These calculated values have been blurred a little, so none is exact

When a vacancy on the W sublattice paired with a vacancy on the W sublattice at nearest-neighbour distance in 2H-WSe2 is calculated with approximate HSE06, the defect-pair binding energy for v_W(0) + v_W(0) → v_W–v_W(0) is 2.63 eV.